Surrogate-model predictions

Within ML-estimated r2SCAN, Ge_i with charge +1 in AlAs in F-43m (zinc-blende) is found to have a diffusion barrier of 0.88 eV.
Within estimated HSE06, diffusing Zn interstitials in the 0 charge state in InGaAs2 in P-4m2 (ordered zinc-blende) is found to have a migration barrier of 0.59 eV.
C_Ta–V_Ta pair in TaN (WC-type) was studied in surrogate r2SCAN, where its hopping barrier for long-range diffusion equals 3.89 eV.
Vacancy-mediated Ga diffusion in NiSi2 in Fm-3m (fluorite-type, on Ni's site, paired with a vacancy of Ni) was studied in ML-predicted r2SCAN, where its activation energy for migration equals 3.46 eV.
The Ba_Zr-Co_i complex in HfZrO4 in Pc (an ordered alloy) was studied in surrogate HSE06, where its pair binding energy for a Fermi level at the host's own trapped hole's level equals -0.45 eV.
Substitutional F on the O sublattice next to N on the O site in cubic Sc2O3 in Ia-3 was studied in ML-predicted HSE06 (remark: shallow levels aren't counted), where its transition level below conduction band (+1/0) equals 3.85 eV.
Within estimated HSE06, the P_N-Co_i complex in bulk hexagonal BN is found to have a binding energy (positive if they attract) (Fermi level at the valence band's top) of 0.23 eV.
Within ML-estimated HSE06, Hf atom at an interstitial site in charge state +3 in ZnSe (zinc-blende) is found to have a long-range migration barrier of 1.55 eV.